Neural-network predictions

ML-r²SCAN+rVV10 run on Sn3Cs2Br8 in C2/m, (20-1) surface finished: ionization energy = 5.59 eV
ML-r²SCAN run on SnTi2CN3 in P-1 finished: bulk modulus = 116 GPa
ML-r²SCAN run on TlB2C6 in P6/mmm finished: mean linear thermal expansion at 300 K = 7.5 ppm/K
ML-r²SCAN+rVV10 run on amorphous Co68Si25Sc7 oxide (remark: a learned potential made the glass) finished: density = 4.31 g/cm³
ML-r²SCAN run on GaCd2LiS4 in Pmn21 finished: mean linear thermal expansion at 300 K = 7.5 ppm/K
ML-r²SCAN run on Ga5Zr4Sc in P4/mmm finished: bulk modulus = 105 GPa
ML-r²SCAN+U run on Cr8Fe3ZnO16 in P-4m2, 300 K finished: isotopically pure lattice thermal conductivity = 20.4 W/(m K)
ML-r²SCAN+rVV10 with HSE06 band edges run on Ta2C(0001)/CuAlSe2(110) (remark: this method failed a lab check) finished: electron barrier = 0.61 eV
ML-HSE06 with spin–orbit coupling run on junction between GaAs1−xPx (x = 0.0625) and GaP1−xSbx (x = 0.5), coherently strained to (001)-oriented Al0.4375Ga0.5625As (remark: this method failed a lab check) finished: electron barrier from the first layer into the second = 0.32 eV
ML-r²SCAN+rVV10 run on Sn2K2O3 in Pnma finished: shear modulus = 16.0 GPa
ML-r²SCAN+rVV10 run on tetragonal GeO2(100) grown on Y3GaO6(110) (remark: this method failed a lab check) finished: work of separation = 1.15 J/m²
ML-r²SCAN run on SnGa4S7 in Pmn21 finished: energy of formation = -0.75 eV/atom